{"formula": "FeCu3Lu2O6", "sg": "C2/m", "xc": "ML-r2SCAN+U", "bulk modulus [GPa]": 138}
{"formula": "CdCu2GeTe2Se2", "sg": "C2", "case": "Cu vacancy defect", "xc": "ML-r2SCAN+rVV10 with HSE06 band edges", "remark": "further charges may be stable", "transition level ε(-1/0) measured from the VBM [eV]": 0.0}
{"formula": "Cs7Tc7O16(130)", "sg": "C2/m", "xc": "ML-r2SCAN+U", "ionization potential [eV]": 2.6}
{"formula": "MnNi5N5", "sg": "C2/m", "xc": "ML-HSE06", "predicted band-gap energy [eV]": 0.0}
{"formula": "amorphous ZrO2/Nb3Ru interface", "xc": "ML-r²SCAN", "remark": "a learned potential made the glass", "work of adhesion Wad for rigid separation [J/m²]": 3.3}
{"formula": "Sr2PS4", "sg": "P21/c", "case": "at 300 kelvin", "xc": "ML-r2SCAN+U", "isotopically pure lattice thermal conductivity [W/m-K]": 0.9}
{"formula": "Cu3Li2F8", "sg": "C2/m", "xc": "ML-r²SCAN", "remark": "without LO-TO splitting", "highest phonon wavenumber at q = 0 (without LO–TO splitting) [1/cm]": 543}
{"formula": "In0.5Al0.5As0.9375Sb0.0625/Al0.125Ga0.875As0.375Sb0.625 on InP(001)", "xc": "ML-HSE06+SOC", "remark": "this method failed a lab check", "barrier height for electrons going from the first layer to the second layer [eV]": 0.2}
{"formula": "amorphous Al0.67Sc0.33O1.054N0.297", "xc": "ML-r²SCAN", "remark": "a learned potential made the glass", "static dielectric constant": 13}
{"formula": "Ir in contact with c-BN(001)", "xc": "ML-r²SCAN", "interface energy [J/m²]": 4.6}
{"formula": "Cs2Se2S", "sg": "Pmc21", "xc": "ML-HSE06", "clamped-ion dielectric permittivity ε(∞)": 4.0}
{"formula": "Rh in Cu at 500 K", "xc": "ML-r²SCAN", "grain-boundary segregation free energy ΔG_seg [eV]": -0.1}